Machine-learning estimates, not calculations

A Zr vacancy paired with a vacancy on the Zr site in monoclinic ZrO2 was studied in estimated HSE06 (remark: shallow levels aren't counted), where its (0/-1) level measured from the valence band maximum equals 1.71 eV. Within ML-predicted HSE06, the K_Ga-K_Ga complex in alpha-GaN (remark: shallow levels aren't counted) is found to have a thermodynamic 0/-2 level above the valence band of 1.61 eV. Within ML-predicted HSE06, a Na interstitial beside interstitial Na in BN [F-43m] is found to have a binding energy (positive if they attract) (Na_i(0) + Na_i(+1) → Na_i–Na_i(+1)) of 0.61 eV. A B_Si substitution next to a Cd_Si substitution in silicon was studied in ML-HSE06, where its binding energy associated with B_Si(-1) + Cd_Si(-1) → B_Si–Cd_Si(-2) equals -0.11 eV. Within ML-estimated HSE06, the Zn_Ga-Na_i complex in crystalline InGaZnO4, with Ga and Zn ordered in rows is found to have a binding energy in the neutral charge state of 2.93 eV. Ba on Hf's site next to Nb on Hf's site in o-HfO2 [Pca21] was studied in ML-HSE06 (remark: shallow levels aren't counted), where its E(-1/-2) − E_VBM equals 4.23 eV. Interstitial Li beside Be on the Al site in rhombohedral LaAlO3 [R-3c] was studied in ML-estimated HSE06, where its binding energy, neutral complex from neutral partners equals 5.23 eV. Within ML-HSE06, Nb substituting for Ca paired with substitutional Zn on the Ca sublattice in fluorite CaF2 is found to have an energy lowering upon pairing, Nb_Ca(0) + Zn_Ca(-2) → Nb_Ca–Zn_Ca(-2) of 0.83 eV. Within ML-estimated HSE06, the nearest-neighbour pair of N on the C sublattice and Au at a site normally held by C in 4H-SiC [P63mc] is found to have a binding energy, neutral complex from neutral partners of 2.56 eV. Si at a site normally held by O as a nearest neighbour of Be at a site normally held by Zr in HfZrO4 [Pc] (an ordered alloy) was studied in estimated HSE06 (remark: shallow levels aren't counted), where its +4/+2 thermodynamic level (from VBM) equals 2.63 eV. Within ML-predicted HSE06, the nearest-neighbour configuration of Cl on the O sublattice and Ga on the Sn sublattice in cassiterite (SnO2) is found to have an energy gain upon Cl_O(+1) + Ga_Sn(0) → Cl_O–Ga_Sn(+1) of 1.06 eV. Zn atom at an interstitial site in charge state +3 in TiO2 (anatase) was studied in surrogate HSE06, where its activation energy for migration equals 1.04 eV. Within estimated HSE06, S_int carrying total charge -2 in diamond is found to have an activation energy for migration of 4.33 eV. Interstitial Cr next to interstitial Li in zinc-blende ZnSe [F-43m] was studied in ML-predicted HSE06, where its binding energy for Cr_i(+1) + Li_i(+1) → Cr_i–Li_i(+2) equals -0.21 eV. Within ML-predicted HSE06, Sr occupying one Ga site in the first coordination shell of Cl on the O sublattice in beta-Ga2O3 [C2/m] is found to have a binding energy evaluated at the host's own trapped hole's level of 0.11 eV. One I atom in place of a host O atom with I substituting for O as its nearest neighbour in hexagonal La2O3 was studied in ML-predicted HSE06, where its binding energy (positive if they attract) (Fermi level at mid-gap) equals 0.35 eV.